Estimates, from a fitted model

For each compound: ML-estimated atomic volume [Å³ per atom]; ML-estimated Debye temperature [K]; ML-estimated hardness [GPa]; ML-estimated compression modulus [GPa]; ML-estimated energy of formation [eV per atom]
TiSe1.92Ge0.08O6 13.82, 320, 3.5, 36.2, -1.7
InNiYb 20.1, 224, 3.4, 81, -0.46
Li4Cd2Si6PdSe18 24.4, 215, 2.3, 32.2, -0.74
KGe3 26.2, 253, 2.3, 30.9, -0.15
Y2Co14B 12.79, 383, 5.4, 151, -0.15
KCoH2OCl4 19.47, 206, 1.3, 15.8, -1.3
RhTe6F3 24.5, 183, 2.2, 31.7, -0.8
RhAl2SrO6 11.28, 517, 12, 144, -2.7